Predictions of a model fitted to DFT (not first-principles results).

* Hf$_{2}$AgIn$_{3}$ in P4/mmm, $\mathrm{V_{Ag}}^{0}$ center, Ag-rich chemical potentials: ML-r2SCAN meta-GGA formation energy 0.54 eV
* Rb$_{2}$Cd$_{3}$Ag$_{3}$P$_{11}$ in P4$_{2}$/m, $\mathrm{V_{Ag}}^{0}$ center, Ag-rich chemical potentials: ML-r2SCAN meta-GGA formation energy 1.08 eV
* As$_{3}$PN$_{2}$O$_{15}$ in Cm, $\mathrm{V_{As}}^{0}$ center, As-rich chemical potentials: ML-r²SCAN+rVV10 formation energy 7.55 eV
* CrRh$_{5}$Al$_{4}$ in P4/mmm, $\mathrm{V_{Cr}}^{0}$ center, Cr-rich chemical potentials: ML-r2SCAN meta-GGA formation energy 0.97 eV
* LaAl$_{4}$ in I4/mmm, $\mathrm{V_{Al}}^{0}$ center, Al-rich chemical potentials: ML-r2SCAN meta-GGA formation energy 0.42 eV
* Hf3N4 in Fd-3m, neutral N vacancy, N-rich: ML-r2SCAN meta-GGA formation energy 3.58 eV
* Ca$_{3}$Pt$_{2}$ in P-3m1, $\mathrm{V_{Ca}}^{0}$ center, Ca-rich chemical potentials: ML-r2SCAN meta-GGA formation energy 2.10 eV
* Mg$_{3}$Sc(BO$_{3}$)$_{3}$ in R-3, $\mathrm{V_{Mg}}^{0}$ center, Mg-rich chemical potentials: ML-r2SCAN meta-GGA formation energy 9.93 eV
* MnScReO$_{7}$ in P-3, $\mathrm{V_{Re}}^{0}$ center, Re-rich chemical potentials: ML-r2SCAN meta-GGA formation energy 11.02 eV
* RbCuPdSe$_{5}$ in P2$_{1}$/m, $\mathrm{V_{Cu}}^{0}$ center, Cu-rich chemical potentials: ML-r2SCAN meta-GGA formation energy 0.86 eV
* Zn4Mo6N12S in I-43m, neutral N vacancy, N-rich: ML-r2SCAN meta-GGA formation energy 1.23 eV
* Hf$_{5}$BN$_{4}$ in Pm-3n, $\mathrm{V_{N}}^{0}$ center, N-rich chemical potentials: ML-r2SCAN meta-GGA formation energy 3.35 eV
* WRh3 in P63/mmc, neutral W vacancy, W-rich: ML-r2SCAN meta-GGA formation energy 2.56 eV
* VFe$_{4}$Si$_{2}$ in P4$_{2}$/mnm, $\mathrm{Va_{Fe}}^{0}$ center, Fe-rich chemical potentials: ML-r2SCAN meta-GGA formation energy 1.28 eV
* Li$_{3}$Sc(BO$_{3}$)$_{2}$ in P2$_{1}$/c, $\mathrm{V_{O}}^{0}$ center, O-rich chemical potentials: ML-r2SCAN meta-GGA formation energy 6.58 eV
* ThIr$_{3}$Be$_{2}$ in P6/mmm, $\mathrm{V_{Ir}}^{0}$ center, Ir-rich chemical potentials: ML-DFT (PBEsol) formation energy 2.29 eV